Estimated by a model fitted to DFT

With ML-predicted r2SCAN+rVV10, we obtain for Cu(100) on top of Y₃Ge₅(001) a W_sep of 2.36 J/m2. With ML-predicted r2SCAN+rVV10, we obtain for I41/a CaMoO4(101) on I4/mmm Ca2ZnN2(110) a W_sep of 1.12 J/m2. With ML-predicted r2SCAN+rVV10, we obtain for Pt(111) on top of IrO₂(101) a W_sep of 2.23 J/m2. With ML-predicted r2SCAN+rVV10, we obtain for ThIr₅(112̄1) on top of hexagonal GaN(101̄0) (remark: this method failed a lab check: work of separation) a W_sep of 2.91 J/m2. Calculations on GdScO₃(100) on top of SrMoO₄(001) with ML-predicted r2SCAN+rVV10 yield a W_sep of 1.24 J/m2. Calculations on NbC(100) on top of MoSi₂(110) with ML-predicted r2SCAN+rVV10 yield a W_sep of 2.53 J/m2. Calculations on PdCu₃(110) on top of TiIr₃(110) with ML-predicted r2SCAN+rVV10 yield a W_sep of 5.12 J/m2. With ML-predicted r2SCAN+rVV10, we obtain for Pt(110) on top of Pb(110) a W_sep of 2.94 J/m2. With ML-predicted r2SCAN+rVV10, we obtain for NbIr(101) on top of Li₃As(0001) (remark: this method failed a lab check: work of separation) a W_sep of 1.5 J/m2. With ML-predicted r2SCAN+rVV10, we obtain for La₂O₂S(011̄1) on top of MgSiAs₂(110) a W_sep of 0.76 J/m2. With ML-predicted r2SCAN+rVV10, we obtain for PtSi(100) on top of PdAs₂(100) a W_sep of 2.15 J/m2. Calculations on Fm-3m YPo(100) on P4/mbm Mo3B2(201) with ML-predicted r2SCAN+rVV10 yield a W_sep of 2.12 J/m2. With ML-predicted r2SCAN+rVV10, we obtain for Im-3m Ir3Ge7(110) on P63/mmc Re(10-10) a W_sep of 3.69 J/m2. With ML-predicted r2SCAN+rVV10, we obtain for Sr₃SnO(110) on top of NiS(112̄0) a W_sep of 1.77 J/m2. Calculations on HfSiO₄(100) on top of TiNiSn(110) with ML-predicted r2SCAN+rVV10 yield a W_sep of 1.66 J/m2. With ML-predicted r2SCAN+rVV10, we obtain for P63/mmc Nb2AlC(0001) on P4/mmm NbIr(100) a W_sep of 5.61 J/m2. Calculations on Cu(100) on top of MgAu(100) with ML-predicted r2SCAN+rVV10 yield a W_sep of 2.6 J/m2. With ML-predicted r2SCAN+rVV10, we obtain for TaNi₂(112) on top of ScAl₃(100) a W_sep of 4.3 J/m2. With ML-predicted r2SCAN+rVV10, we obtain for ZnSiAs₂(100) on top of AlInP₂(001) [zincblende (100)] a W_sep of 0.83 J/m2. Calculations on P-6m2 TaN(11-20) on I-42d CuGaTe2(103) with ML-predicted r2SCAN+rVV10 (remark: this method failed a lab check: work of separation) yield a W_sep of 1.9 J/m2. Calculations on HfTe₃(001) on top of SrNbO₃(010) with ML-predicted r2SCAN+rVV10 yield a W_sep of 1.43 J/m2. With ML-predicted r2SCAN+rVV10, we obtain for hexagonal La(0001) on top of NiSi₂(110) a W_sep of 2.74 J/m2. Calculations on P-6m2 MoC(10-10) on Fd-3m YPt2(110) with ML-predicted r2SCAN+rVV10 yield a W_sep of 3.67 J/m2. With ML-predicted r2SCAN+rVV10, we obtain for Rh(111) on top of YPd₃(110) a W_sep of 3.55 J/m2.